Approximate values: calculated results with some random noise added.

[approximate r²SCAN+rVV10 with HSE06 band edges] The Ec − EF at the interface for Pm-3m PrMg(100) on P42/nmc ZrO2(001) (remark: this method failed a lab check: a barrier's change between two metals on one substrate; 4f levels left out) is about 0.5 eV.
The value we adopt for the approximate r2SCAN interface segregation energy with respect to a bulk-like site in In₀.₅Al₀.₅P of substitutional As on the P site at the In₀.₅Al₀.₅P/In₀.₅Ga₀.₅P(001) interface (0.78×10¹⁴ atoms/cm²) is 0.0 eV.
Applied to Co₂Si(001)/InAs(110) (remark: this method failed a lab check: a barrier's change between two metals on one substrate), approximate r²SCAN+rVV10 with HSE06 band edges gives the EF − Ev at the interface as about 0.83 eV.
Entry for a substitutional nitrogen impurity at the oxygen site complexed with an interstitial fluorine atom (N_O–Fᵢ) in c-indium(III) oxide (remark: N_O–F_i(0) can rearrange into a lower defect; the host may rearrange around N_O–F_i(0); N_O–F_i can rearrange into a lower defect; F_i can rearrange into a lower defect): approximate HSE06 pair binding energy (neutral pair from neutral constituents, positive means attraction) = 1.5 eV.
The entry for F as an interstitial at the interface of Si0.75Ge0.25 on Si(110) (0.6×10¹⁴ per cm²) (remark: the alloy is an ordered stand-in) records the approximate r2SCAN segregation energy from bulk Si as -0.1 eV.
The table lists the approximate r2SCAN ΔE_seg (deepest site) for Re in Ti at 750 K as about -0.98 eV.
Applied to diffusion of the Bi_C-V_C complex in diamond-cubic carbon (#227, 1- charge state) (remark: r2SCAN's barrier changed by -0.99 eV from the smaller supercell to the larger, so it may not be converged in the cell's size), approximate HSE06 gives the max. ETS over solute jumps as 10.6 eV.
For reference, the approximate r²SCAN (Ansatz, on a learned potential's structure, grain ang: 20, mesh ang: 48, relaxed ang: 12) ΔE_seg per defect for a Σ3(112) twin boundary in W with N occupying interstitial position 1 is -1.9 eV.
The entry for a substitutional fluorine impurity at the oxygen site complexed with a substitutional scandium impurity at the magnesium site (F_O–Sc_Mg) in magnesium oxide records the approximate HSE06 pair binding energy (p-type limit, EF = Ev, positive means attraction) as -0.60 eV.
The approximate r²SCAN+rVV10 with HSE06 band edges result for the VBO (Bi₂Te₃ − Cu₃PSe₄) of Cu₃PSe₄(010) covered by Bi₂Te₃(0001) is -0.16 eV.
Modelling a substitutional gallium impurity at the silicon site complexed with antisite silicon on the carbon sublattice (Ga_Si–Si_C) in 4H-silicon carbide (#186) (remark: Ga_Si–Si_C(+1) can rearrange into a lower defect; Ga_Si–Si_C can rearrange into a lower defect) with approximate HSE06, one finds that the pair binding energy (Ga_Si⁰ + Si_C⁺¹ → (Ga_Si-Si_C)⁺¹, positive means attraction) is about 0.97 eV.
